Learned estimates of DFT results for real and hypothetical materials

Crystal	Symmetry	Method	Estimated band gap [eV]
leucite-type TlAlSi2O6	-	ML-HSE	5.59
cubic BaZrF6 (barium hexafluorozirconate)	I-43m	ML-DD-RSH-CAM with spin-orbit coupling	11.26
cubic SbBi3O6	P213	ML-HSE	3.47
monoclinic Al15C8BiS8	Cc	ML-evGW0	1.28
tetragonal Ca5PbGe2	I4/mcm	ML-HSE	0.00
monoclinic Ti4TaNbO13	P2/m	ML-HSE	3.37
cubic Cs2AuCl	Fm-3m	ML-GW (G0W0@r2SCAN)	4.55
monoclinic Br2PdP2O7	C2/c	ML-GW (G0W0@r2SCAN)	3.62